- orthorhombic AgBa₄O (Cmcm): ML-r2SCAN elastic constant (C66) 5.6 GPa
- tetragonal As₂CuLu₂O₂V (P-4m2): ML-r2SCAN elastic constant (C66) 66.4 GPa
- tetragonal AlBa₂Cu₄Si₃ (P-4m2): ML-r2SCAN elastic constant (C66) 36.5 GPa
- monoclinic As₂Rb₄Se₉ (C2/c): ML-r²SCAN+rVV10 elastic constant (C66) 7.5 GPa
- Er2Mg3Ru (P4/mmm): ML-r2SCAN elastic constant (C66) 36.5 GPa
- monoclinic Ga₂Mg₂Ru (C2/m): ML-r2SCAN elastic constant (C66) 40.7 GPa
- monoclinic Fe₂Ge₂O₇ (C2/m): ML-r2SCAN elastic constant (C66) 54.3 GPa
- monoclinic CaS₆Sr₅ (C2/m): ML-r²SCAN+rVV10 elastic constant (C66) 35.5 GPa